Estimated by a model fitted to DFT

I4/mmm In (101)/Pm-3m CsCl (110); estimated r2SCAN+rVV10 (remark: this method failed a lab check: work of separation); interfacial work of separation 0.31 J m-2
Fm-3m Ir (100)/P213 RhSi (111); estimated r2SCAN+rVV10; interfacial work of separation 4.69 J m-2
P63mc GaN(10-10) on R-3c LaAlO3(0001); estimated r2SCAN+rVV10; interfacial work of separation 1.7 J m-2
R-3m PdCoO2(01-15) on Pa-3 PdAs2(111); estimated r2SCAN+rVV10; interfacial work of separation 2.52 J m-2
Fm-3m LaTe (100)/Pm-3m MgPd (110); estimated r2SCAN+rVV10; interfacial work of separation 1.44 J m-2
Pb(001) on ZrO2-ended BaZrO3(001) (cubic perovskite structure); estimated r2SCAN+rVV10 (remark: this method failed a lab check: a work of adhesion's change between two substrates); interfacial work of separation 0.53 J m-2
P-6m2 TaN(10-10) on Fm-3m K2Te(111); estimated r2SCAN+rVV10 (remark: this method failed a lab check: work of separation); interfacial work of separation 0.39 J m-2
I41/amd Sn (100)/Pmmm KAuO2 (001); estimated r2SCAN+rVV10 (remark: this method failed a lab check: work of separation); interfacial work of separation 0.3 J m-2
I4/mcm Fe2B (211)/C2/m NbTe2 (20-1); estimated r2SCAN+rVV10; interfacial work of separation 1.13 J m-2
Fm-3m PaAs (100)/P-3m1 MgBe2N2 (10-11); estimated r2SCAN+rVV10 (remark: this method failed a lab check: work of separation); interfacial work of separation 0.62 J m-2
P-6m2 MoP (0001)/I4/mmm OsAl2 (001); estimated r2SCAN+rVV10 (remark: this method failed a lab check: work of separation); interfacial work of separation 4.32 J m-2
Fd-3m La2Zr2O7 (110)/I-42d CuAlS2 (110); estimated r2SCAN+rVV10; interfacial work of separation 0.99 J m-2
P42/mnm IrO2 (101)/P-4m2 InGaAs2 (100) [zincblende (110)]; estimated r2SCAN+rVV10 (remark: this method failed a lab check: work of separation); interfacial work of separation 1.55 J m-2
P63/mmc Ru(10-11) on P-4m2 InGaP2(112) [zincblende (110)]; estimated r2SCAN+rVV10 (remark: this method failed a lab check: work of separation); interfacial work of separation 3.35 J m-2
P6/mmm ScB2 (10-11)/I4/mmm SnF4 (001); estimated r2SCAN+rVV10 (remark: this method failed a lab check: work of separation); interfacial work of separation 1.96 J m-2
Pm-3m ZrRh3(110) on I-42d MgGeP2(110); estimated r2SCAN+rVV10 (remark: this method failed a lab check: work of separation); interfacial work of separation 3.68 J m-2